Machine-learning estimates, not calculations

According to ML-predicted DFT-HSE06, F on O's site next to Zn on Ge's site in α-quartz GeO2 [P3121] has a binding energy of the complex (energy cost of separating the pair) for F_{O}• + Zn_{Ge}× -> (F_{O}-Zn_{Ge})• of 1.26 eV.

At the surrogate DFT-HSE06 level, substitutional Ag complexed with substitutional Te in diamond cubic Si shows a binding energy of the complex (energy cost of separating the pair) for neutral pair from neutral constituents of 2.28 eV.

According to surrogate DFT-r2SCAN, Mn_{i} migration in monoclinic HfO2 (1+ charge state) has a migration barrier of 3.04 eV.

At the ML-estimated DFT-HSE06 level, Se on the N site complexed with Zn on the B site in hexagonal BN shows a binding energy of the complex (energy cost of separating the pair) for Fermi energy at the conduction band edge of 0.75 eV.

According to ML-predicted DFT-HSE06, Na on the Zn site complexed with Cu at an interstitial site in wurtzite ZnO [P63mc] has a binding energy of the complex (energy cost of separating the pair) for Fermi energy at mid-gap of 1.1 eV.

According to ML-estimated DFT-HSE06, substitutional As complexed with substitutional Ru in cubic diamond (C) (remark: shallow levels aren't counted) has a trap level Et − Ev (1+/0) of 2.65 eV.

According to ML-DFT-HSE06, Ga on La's site next to Li on La's site in hexagonal La2O3 [P-3m1] has a binding energy of the complex (energy cost of separating the pair) for Ga_{La}× + Li_{La}• -> (Ga_{La}-Li_{La})• of 0.58 eV.

According to ML-estimated DFT-HSE06, Ti on the Si site complexed with a C interstitial in 4H-SiC [P63mc] has a binding energy of the complex (energy cost of separating the pair) for Ti_{Si}× + C_{i}′′ -> (Ti_{Si}-C_{i})′′ of 1.52 eV.

At the surrogate DFT-HSE06 level, Al on the Si site complexed with Y on the Si site in beta-Si3N4 shows a binding energy of the complex (energy cost of separating the pair) for Fermi energy at the valence band edge of 0.51 eV.

At the ML-DFT-HSE06 level, Mn on the Zr site complexed with Y on the Zr site in m-ZrO2 shows a binding energy of the complex (energy cost of separating the pair) for Fermi energy at mid-gap of -0.02 eV.

According to ML-DFT-HSE06, Sn on the Cu site complexed with an O interstitial in Cu2O [Pn-3m] has a binding energy of the complex (energy cost of separating the pair) for Sn_{Cu}• + O_{i}′ -> (Sn_{Cu}-O_{i})× of 1.03 eV.

According to ML-DFT-HSE06, Ru_{i} migration in wurtzite GaN (3+ charge state) has a migration barrier of 2.3 eV.

At the surrogate DFT-HSE06 level, W on the In site complexed with an O vacancy defect in bixbyite In2O3 (remark: shallow levels aren't counted) shows a trap level Et − Ev (5+/3+) of 1.75 eV.

According to ML-estimated DFT-HSE06, As on the Al site complexed with Sc on the Al site in α-Al2O3 [R-3c] (remark: shallow levels aren't counted) has a trap level Et − Ev (0/2−) of 5.89 eV.

At the ML-estimated DFT-HSE06 level, Ca on the In site complexed with Mn on the In site in zinc-blende InP [F-43m] shows a binding energy of the complex (energy cost of separating the pair) for Ca_{In}′ + Mn_{In}′ -> (Ca_{In}-Mn_{In})′′ of -0.23 eV.

At the ML-predicted DFT-HSE06 level, C on the N site complexed with Ga on the N site in wurtzite AlN [P63mc] (remark: shallow levels aren't counted) shows a trap level Et − Ev (1+/0) of 2.27 eV.